Surrogate-model predictions

P6/mmm HfB2(0001) on P42/mnm ZnF2(101)
functional: ML-r2SCAN+rVV10
remark: this method failed a lab check: work of separation
work of separation: 2.9 J/m²

LaCuO₃(112̄0) (R3̄c) on Ag(110) (Fm3̄m)
functional: ML-r2SCAN+rVV10
work of separation: 1.54 J/m²

Sb₂Te(0001) (P3̄m1) on Cu(110) (Fm3̄m)
functional: ML-r2SCAN+rVV10
work of separation: 1.47 J/m²

Pbam Pb3O4(100) on Pnma Sr2Si(100)
functional: ML-r2SCAN+rVV10
work of separation: 1.73 J/m²

Sb₂O₃(100)/Ta(110) interface
functional: ML-r2SCAN+rVV10
remark: this method failed a lab check: a work of adhesion's change between two substrates
work of separation: 0.85 J/m²

YSi₂(112̄0) (P6/mmm) on MnSb(101̄0) (P6₃/mmc)
functional: ML-r2SCAN+rVV10
work of separation: 1.18 J/m²

Ti₅Si₃(101̄0) (P6₃/mcm) on NiCl₂(0001) (R3̄m)
functional: ML-r2SCAN+rVV10
remark: this method failed a lab check: work of separation
work of separation: 0.69 J/m²

NaMgF₃(010) (Pnma) on KCuO₂(010) (Cmcm)
functional: ML-r2SCAN+rVV10
work of separation: 0.23 J/m²